Machine-learning estimates (not simulated directly).

monoclinic Tb2Cu(SO4)2(OLi)4 (P21/c, No. 14) / ML-r²SCAN (remark: 4f moments left out) / log moment slope with log volume 0.03
hexagonal Mg(0001)/rhombohedral SbI3(0001) interface / ML-r2SCAN+rVV10 / interface dipole -0.36 eV
tetragonal RbCd2P3O10 (I-4m2, No. 119) / ML-HSE / electronic polarisability 20.0 Å³ per formula unit
orthorhombic Sc4Cu6Ir3Pt3 (Pmmm, No. 47) / ML-r²SCAN (remark: probably metallic, and in good metals electrons carry most of the heat) / minimum lattice thermal conductivity 0.88 W/(m K)
tetragonal CaAgGaAs2 (I-4m2, No. 119) / ML-r²SCAN / states at the Fermi level 0.0451 per eV per atom
monoclinic Hg3MgTe4 (Pm, No. 6) / ML-r2SCAN+rVV10 / gap slope with pressure 71 meV/GPa
triclinic Sr2Cu7F18 (P-1, No. 2) / ML-r2SCAN+U / Curie Weiss temperature -37 K
amorphous Y67Hf29Si4 oxynitride with 12% N / ML-r2SCAN+rVV10 (remark: a learned potential made the glass) / mean coordination of the cations 6.02
orthorhombic Ca6Ag5In (Cmmm, No. 65) / ML-r²SCAN / Debye temperature 217 K
PtSn2O6 (P42/mnm) / ML-r2SCAN+U / predicted least direct gap 1.40 eV
trigonal K3Sc2PuO9 (P-3m1, No. 164) / ML-r2SCAN shifted to the HSE06 gap / efficiency of an ideal solar cell 0.5 μm thick by direct absorption 7.8 %
trigonal MgCdSe2 (P3m1, No. 156), Mg monovacancy, growth conditions most conducive to defect formation / ML-r2SCAN+rVV10 with HSE06 band edges (remark: further charges may be stable) / formation energy with Fermi level at valence band top (charge +2) 1.47 eV